Output of a DFT surrogate for known or invented materials (not first-principles results):

Crystal  Symmetry  Theory  me* (DOS) [m_e]
Gd2Si2O7  Fd-3m, no. 227  ML-r²SCAN  6.5
Li4BeCl6  Cc  ML-r2SCAN+rVV10  0.50